Approximate values: calculated results with some random noise added.

Approximate DFT-HSE06 3D migration barrier for vanadium migration by the interstitial mechanism in GaP (F-43m, zinc-blende, charge 0, unpaired electrons: 5): 0.72 eV.
Evaluating the Gibbs free energy of grain boundary segregation for Ru alloyed with Sb (T = 500 K) with approximate DFT-r2SCAN gives -0.74 eV.
Approximate DFT-HSE06 | Be incorporated on Al or Ga sites at the Al0.25Ga0.75N/GaN(0001) heterojunction interface (impurity sheet density 2.85×10¹⁴ cm⁻²) | energy to transfer the dopant from the GaN interior to the interface | 0.0 eV
The approximate r2SCAN+rVV10 functional places the interface separation energy for Pmc21 AlGaN2(010) [wurtzite (10-10)] on Cmc21 Si2N2O(110) at 2.2 J m-2.
Here the Schottky barrier to the valence band for Nb5Si3 on Si(111), with segregated Ba (remark: this method failed its lab check) is given by approximate r2SCAN with HSE06 band edges as 0.60 eV.
Here the binding energy for Fermi level at the conduction band minimum (energy released on pairing) for Cl on C's site next to vanadium (V, which isn't a vacancy) on Si's site in 4H-SiC (P63mc) is given by approximate DFT-HSE06 as about 1.05 eV.
Approximate DFT-HSE06 predicts the binding energy for neutral defects (energy released on pairing) for Si_{Al}–Te_{As} in B3 aluminum arsenide to be about 0.8 eV.
At the approximate PBE0 level, the binding energy for (C_{Al}-F_{O})^{••} from C_{Al}^{•} + F_{O}^{•} (energy released on pairing) for C on Al's site next to F on O's site in alpha-Al2O3 (R-3c) (remark: C_Al–F_O can rearrange into a lower defect) is 0.6 eV.
For the (2+/+) level relative to the valence band maximum of La_{Hf}–W_{Hf} in monoclinic hafnia, approximate DFT-r2SCAN yields -1.20 eV.
The approximate r2SCAN+rVV10 value of the interface separation energy for P63mc CuI(11-20) on Pmmn CrSBr(001) is about 0.10 J m-2.
The binding energy for (C_{N}-C_{N})^{×} from C_{N}^{×} + C_{N}^{×} (energy released on pairing) that approximate DFT-HSE06 assigns to C on N's site next to C on N's site in Si2N2O (Cmc21) is about -0.07 eV.
Approximate DFT-r2SCAN | Si0.75Ge0.25 on (110) Si with In substitution for either Ge or Si at the interface (impurity sheet density 1.19×10¹⁴ cm⁻²) (remark: the alloy is an ordered stand-in) | substitutional impurity energy on the germanium site in the second atomic plane of Si0.75Ge0.25, referenced to the principal interface site | about 0.0 eV
The approximate DFT-HSE06 prediction for the binding energy for neutral defects (energy released on pairing) of B_{C}–O_{C} in 4H-silicon carbide (P6_3mc, hexagonal) is 1.86 eV.
The value we adopt for the approximate r2SCAN+rVV10 with HSE06 band edges conduction band offset E_c(BeO2H2) − E_c(FeBO3) of the BeO2H2 (101) [P2_12_12_1]/FeBO3 (0001) [R-3c] interface is 4.0 eV.
For phosphorus hopping between interstitial positions in 3C-silicon carbide (3+ charge state) (remark: In r2SCAN a form with the displaced host atom further from the guest, or the host further rearranged, lies up to 0.5 eV below the lowest compact form), the 3D migration barrier expected from approximate DFT-r2SCAN is about 1.7 eV.
The approximate DFT-r2SCAN energy of the lowest-lying structure found with net charge -2 and pair distance 3.64 Å, referenced to the closest pair for C_{N}–Ca_{Al} in wurtzite aluminum nitride (P6_3mc, hexagonal) is -0.6 eV.
